{"compound": "monoclinic InV₂O₆", "space_group": "No. 5", "method": "ML-r2SCAN+U", "Θ_CW [K]": 32}
{"compound": "orthorhombic La₃IrRu", "space_group": "No. 69", "method": "ML-r²SCAN", "crystal binding energy relative to isolated atoms [eV per atom]": 5.55}
{"compound": "tetragonal Ni₄AgIn₃", "space_group": "No. 139", "method": "ML-r²SCAN", "average volume per atom [Å³/atom]": 14.8}
{"compound": "trigonal La₆Na₃S₁₄", "space_group": "No. 143", "method": "ML-r²SCAN", "electronic band gap at the r2SCAN level without SOC [eV]": 0.80}
{"compound": "tetragonal YMnSiN", "space_group": "No. 129", "method": "ML-r²SCAN", "crystal binding energy relative to isolated atoms [eV per atom]": 5.34}
{"compound": "monoclinic BiPO₃", "space_group": "No. 14", "method": "ML-r²SCAN", "vibrational free energy F_vib at T = 50 K [meV atom⁻¹]": 75.5}
{"compound": "monoclinic Sr₂CdO₂Cl₂", "space_group": "No. 12", "method": "ML-r²SCAN", "electronic band gap at the r2SCAN level without SOC [eV]": 3.92}
{"compound": "monoclinic K₂SnI₆", "space_group": "No. 14", "method": "ML-r2SCAN+rVV10", "estimated slope of E_g versus the natural logarithm of volume [eV]": 2.05}